Predictions of a model fitted to DFT for possibly hypothetical materials (not calculations):

Th2Tc3Fe (space group C2/m, monoclinic)
functional: ML-r2SCAN
imaginary part of the interband dielectric function at 1.25 eV: 50

LaNi6Si4 (space group P-6m2, hexagonal)
functional: ML-r2SCAN
imaginary part of the interband dielectric function at 1.25 eV: 22

Li3Rh2Sn3 (space group R3m, rhombohedral)
functional: ML-r2SCAN
imaginary part of the interband dielectric function at 1.25 eV: 15

Nb6RuIn (space group Amm2, orthorhombic)
functional: ML-r2SCAN
imaginary part of the interband dielectric function at 1.25 eV: 52

Ba2Rh5Sn4 (space group Fmmm, orthorhombic)
functional: ML-r2SCAN
imaginary part of the interband dielectric function at 1.25 eV: 22

La9Fe16Cu3Pt8 (space group R3m)
functional: ML-r2SCAN
imaginary part of the interband dielectric function at 1.25 eV: 33

Sr3Ag3Au (space group C2/m, monoclinic)
functional: ML-r2SCAN
imaginary part of the interband dielectric function at 1.25 eV: 19

K3Au5In (space group Imma, orthorhombic)
functional: ML-r2SCAN
imaginary part of the interband dielectric function at 1.25 eV: 21

LaNi2PN (space group Cmcm, orthorhombic)
functional: ML-r2SCAN
imaginary part of the interband dielectric function at 1.25 eV: 18

Y6CSe3S2 (space group C2/m, monoclinic)
functional: ML-r2SCAN
imaginary part of the interband dielectric function at 1.25 eV: 10

Cr3ZrRu2 (space group P4/mmm, tetragonal)
functional: ML-r2SCAN
imaginary part of the interband dielectric function at 1.25 eV: 36

Sr2MgInN (space group P4/mmm, tetragonal)
functional: ML-r2SCAN+rVV10
imaginary part of the interband dielectric function at 1.25 eV: 9

V2Ni3Rh2 (space group C2/m, monoclinic)
functional: ML-r2SCAN
imaginary part of the interband dielectric function at 1.25 eV: 56

Mg3Pd2AgIn3 (space group Cm)
functional: ML-r2SCAN
imaginary part of the interband dielectric function at 1.25 eV: 29

Tm2Mg6Ge3 (space group P-62m, hexagonal)
functional: ML-r2SCAN
imaginary part of the interband dielectric function at 1.25 eV: 24

SiPdAu (space group P4/nmm, tetragonal)
functional: ML-r2SCAN
imaginary part of the interband dielectric function at 1.25 eV: 21